{"compound": "NiSi64", "space_group": "R-3m", "system": "Al dopant on a Si site", "method": "an ML model of the study of a defect (r2SCAN, against HSE06's band edges)", "remark": "further charges may be stable", "energy of formation of the defect with the Fermi energy at the gap centre, in the growth limit that favours it [eV]": 0.57}
{"compound": "MgTiNi2Bi2", "space_group": "R3m", "system": "Li on Mg's site, in the growth that favours it most", "method": "ML-r2SCAN with HSE06 band edges", "remark": "further charges may be stable", "ΔH_f (E_F = E_VBM + E_g/2) [eV]": -0.13}
{"compound": "Zn2GeSnP4", "space_group": "I-4", "system": "P vacancy, in the growth that favours it most", "method": "ML-r2SCAN with HSE06 band edges", "remark": "further charges may be stable", "ΔH_f (E_F = E_VBM + E_g/2) [eV]": 1.63}
{"compound": "Al3RuO6", "space_group": "P-3m1", "system": "In on Ru's site, in the growth that favours it most", "method": "ML-r2SCAN with HSE06 band edges", "remark": "further charges may be stable", "ΔH_f (E_F = E_VBM + E_g/2) [eV]": 1.46}